Approximate values from a learned model for known or invented materials (not first-principles results)

crystal, symmetry, system, method, remark, result
Si/Si0.34375Ge0.5625Sn0.09375 (substrate: GaAs(001)), -, -, ML-HSE06 + SOC, this method failed a lab check, conduction band offset E_c(Si0.34375Ge0.5625Sn0.09375) − E_c(Si) 0.65 eV
Cu2HgSiTe3Se, "Cm, #8", Ni_Si defect, ML-DFT-HSE06, further charges may be stable, ε(0/−1) − E_v 0.11 eV
Ca2NpO5, "C2/c, #15", -, ML-DFT-HSE06, -, estimated VBM–CBM gap 4.07 eV
PdGa5 on top of ZnSe (110), -, -, ML-DFT-r2SCAN, -, specific interface energy γ_i 0.45 J m-2